This document contains no calculations or measurements, only machine-learned estimates of what each named method would give. Some random noise has been added.

In the ML-estimated r2SCAN description of substitutional magnesium on the Si site at the interface that Si(110) forms with Ni3Ge (remark: an idealized interface), the dopant segregation energy (positive if the dopant prefers the semiconductor interior to every interface site) is about -2.6 eV.
Within the ML-estimated r2SCAN approximation, the solute segregation energy (energy with the dopant at its preferred interface site less that with it in the semiconductor) for one carbon atom in place of a host Ge atom at the plane of contact between Zr5Si3 (Mn5Si3 type) and Ge(110) (remark: an idealized interface) takes the value -0.8 eV.
The predicted segregation energy per dopant atom for the Ti2Pd3/Si(001) heterointerface hosting an extra chlorine atom between lattice sites (remark: an idealized interface), using ML-estimated r2SCAN, is -2.3 eV.
For the segregation energy per atom (most stable interface position minus a position inside the semiconductor) for a single carbon atom replacing Si at the buried interface of Y3Au2-covered Si(001) (remark: an idealized interface), the ML-estimated r2SCAN value is -1.41 eV.
Question: For the Ta_i defect at the plane of contact between Li (bcc) and SiGe(001) (remark: an idealized interface), what is the segregation energy (final minus initial energy as the dopant leaves the semiconductor interior for the best interface site) in ML-estimated r2SCAN? Answer: about -1.5 eV.
For the CoSi/SiGe(110) heterointerface hosting boron at an interstitial site (remark: an idealized interface), the interfacial segregation energy expected from ML-estimated r2SCAN is -3.4 eV.
In this work, the segregation energy (negative when the best interface site is more stable than a site inside the semiconductor) for the Hf_i defect in the interfacial region of V3Sn/Si(110) (remark: an idealized interface) at the ML-estimated r2SCAN level is -3.01 eV.
The segregation energy (negative when the best interface site is more stable than a site inside the semiconductor) obtained with ML-estimated r2SCAN for Pd on Si(001) with a single cobalt interstitial at the interface (remark: an idealized interface) is about -1.69 eV.
If you need the segregation energy (energy change on moving the dopant from inside the semiconductor to its most stable interface site) for zinc on the Si sublattice at the interface that Si(001) forms with TaPt2 (relaxed from COD 1523693) (remark: an idealized interface), ML-estimated r2SCAN gives -1.89 eV.
For Ti2Cu3 (relaxed from COD 1525232) on Si(110) with an interstitial cobalt atom at the interface (remark: an idealized interface), the interface segregation energy at the ML-estimated r2SCAN level of theory is about -2.4 eV.
If you need the segregation energy (minimum dopant energy over interface sites minus its energy within the semiconductor) for the Zr_i defect located at the Si(001)/Yb boundary (remark: an idealized interface), ML-estimated r2SCAN gives -0.6 eV.
Result for substitutional indium on the Si site at the interface of SiGe(001) with an overlayer of ScGe (remark: an idealized interface), ML-estimated r2SCAN level, segregation energy per atom (most stable interface position minus a position inside the semiconductor): about -0.8 eV.
The ML-estimated r2SCAN segregation energy (minimum dopant energy over interface sites minus its energy within the semiconductor) for beryllium occupying one Si site at the interface between ZrSi2 and Si(110) (remark: an idealized interface) is -1.27 eV.
Our ML-estimated r2SCAN estimate of the dopant segregation energy (positive if the dopant prefers the semiconductor interior to every interface site) for interstitial ruthenium sitting between the Au film and the Si(111) surface (remark: an idealized interface) is about -1.5 eV.
As for ZrIr2 on Si(001) with the nitrogen-on-Si substitution at the interface (remark: an idealized interface), the segregation energy (negative when the best interface site is more stable than a site inside the semiconductor) with ML-estimated r2SCAN comes out at -2.2 eV.
For the segregation energy (energy change on moving the dopant from inside the semiconductor to its most stable interface site) for the scandium interstitial at the junction of MoIr3 and SiGe(001) (remark: an idealized interface), the ML-estimated r2SCAN value is -3.6 eV.
